Estimated by a model fitted to DFT

Within ML-estimated r²SCAN+rVV10, P4/mbm V3B2(100) on P63mc ZnO(10-10) (remark: this method failed a lab check: work of separation) is found to have a work of separation of 2.82 J/m².

NiSi (001) (Pnma)/VNi3 (112) (I4/mmm) was studied in ML-estimated r²SCAN+rVV10, where its work of separation equals 4.17 J/m².

Ni2Si (100) (Pnma)/CsCl (110) (Pm-3m) was studied in ML-estimated r²SCAN+rVV10 (remark: this method failed a lab check: work of separation), where its work of separation equals 0.72 J/m².

CuAl (001) (C2/m)/ThOSe (001) (P4/nmm) was studied in ML-estimated r²SCAN+rVV10 (remark: this method failed a lab check: work of separation), where its work of separation equals 0.95 J/m².

Within ML-estimated r²SCAN+rVV10, Cu (100) (Fm-3m)/Bi2O2Te (112) (I4/mmm) (remark: this method failed a lab check: work of separation) is found to have a work of separation of 1.26 J/m².

CaMg2N2 (0001) (P-3m1)/SiS2 (110) (Ibam) was studied in ML-estimated r²SCAN+rVV10, where its work of separation equals 0.23 J/m².

Within ML-estimated r²SCAN+rVV10, P-6m2 TaN(10-10) on Fm-3m PtIn2(111) is found to have a work of separation of 1.02 J/m².

Cu (100) (Fm-3m)/Co (10-10) (P63/mmc) was studied in ML-estimated r²SCAN+rVV10, where its work of separation equals 3.69 J/m².